| Formula | Symmetry | System | Theory | Remark | Result |
|---|---|---|---|---|---|
| CaAg/SiGe(001) stack | - | - | ML-DFT-r2SCAN | - | interface energy per unit area -0.31 J/m² |
| Ca(H2PO2)2 | P3m1 | - | ML-r2SCAN+D4 | without LO-TO splitting | highest phonon wavenumber at q = 0 (without LO–TO splitting) 2581 1/cm |
| RuIr3Te8 | P-3m1 | - | ML-DFT-r2SCAN | - | bulk modulus K 56 GPa |
| GaScTeO6 | Cmmm | - | ML-DFT-r2SCAN | - | isotopically pure average lattice thermal conductivity at 300 K (r2SCAN, BTE) 17.1 W m⁻¹ K⁻¹ |
| Zr2Pd on Si(001) | - | - | ML-DFT-r2SCAN | - | interface energy per unit area -0.55 J/m² |
| Li2MgC3 | P-4n2 | - | ML-DFT-r2SCAN | - | electron effective mass m* 0.49 m₀ |
| C10H17NO3 | P21 | - | ML-r2SCAN+rVV10 | - | hole effective mass mh* 11.6 m₀ |
| amorphous Cu0.61Y0.39 | - | - | ML-DFT-r2SCAN | a learned potential made the glass | formation energy -0.16 eV/atom |
| β-In0.25Ga1.75O3/β-Al0.5In0.5GaO3 on β-Al0.25In0.25Ga1.5O3(−201) | - | - | an ML model of a dielectric-dependent hybrid with spin–orbit coupling | this method failed a lab check | conduction band offset ΔEc (positive if lower in β-In0.25Ga1.75O3) 0.19 eV |
| LaSn gate on amorphous Al2O3 | - | - | ML-DFT-r2SCAN | a learned potential made the glass; this method failed a lab check | effective work function (EWF) 3.41 eV |
| InP | F-43m | In-site Sn | ML-DFT-HSE06 | further charges may be stable | (0/1+) charge transition level above the VBM 1.41 eV |
| La12YMg3 | P4/mmm | - | ML-DFT-r2SCAN | - | ρ(300 K) 132 μΩ-cm |
| BaCuZn2F8 | P-1 | - | ML-DFT-r2SCAN | - | electron effective mass m* 32 m₀ |
| K32Zr8TeSe31 | Cm | - | ML-HSEsol | - | enthalpy of formation -1.44 eV/atom |
| amorphous hafnium aluminum oxynitride (Al/(Hf+Al) = 0.25, N/(N+O) = 0.31) | - | - | ML-r2SCAN+rVV10 | a learned potential made the glass | mass density 8.62 g/cc |
| HfMnGa | Amm2 | (100) surface | ML-DFT-r2SCAN | - | workfunction 4.11 eV |
| CsGaSiS4 | I-4 | - | ML-r2SCAN+rVV10 | - | bulk modulus K 23.3 GPa |
| PdAu3H | P3m1 | - | ML-DFT-r2SCAN | - | enthalpy of formation 0.01 eV/atom |
| Mg7Hg16BeS24 | Pm | (010) surface | ML-DFT-r2SCAN | - | surface energy per unit area 0.31 J/m² |
| BaMnS3 | P63/mmc | - | ML-DFT-r2SCAN | without LO-TO splitting | highest phonon wavenumber at q = 0 (without LO–TO splitting) 380 1/cm |
| largely disordered Zn3Zr gate on amorphous ZrO2, with 4.5 O/nm² at the interface | - | - | ML-DFT-r2SCAN | a learned potential made the glass | work of separation W_sep without relaxation 3.88 J/m² |
| CuGa5 | Cmmm | - | ML-DFT-r2SCAN | - | shear elastic modulus 12.0 GPa |
| Ba(110)/LaScO3(001) stack | - | - | ML-r2SCAN+rVV10 | this method failed a lab check | W_sep 0.92 J/m² |
| crystalline V gate on amorphous HfSiO4 | - | - | ML-DFT-r2SCAN | a learned potential made the glass; this method failed a lab check | effective work function (EWF) 4.06 eV |